Estimates, from a fitted model

# ML-estimated Debye temperature [K]; ML-estimated thermal conductivity [W m⁻¹ K⁻¹]; ML-estimated highest Γ-point phonon frequency [cm-1]; ML-estimated bulk modulus B [GPa]; ML-estimated formation enthalpy [eV/atom]
Ho2SiFe3AgO10 = 444 2.55 877 164 -2.49
Rh2Sn9 = 244 16.5 186 81 -0.28
Be2Nb3 = 440 30.9 639 174 -0.14
CeBi2Ag = 173 12.9 133 62 -0.62
Ag2BaMnTe4 = 149 3.74 182 35.7 -0.68
ZnSiAg2Se4 = 204 0.426 422 55 -0.48
Ca0.5Ba0.5Pd3Ge = 218 16.3 256 98 -0.71
Bi3FePt = 139 5.3 177 65 -0.09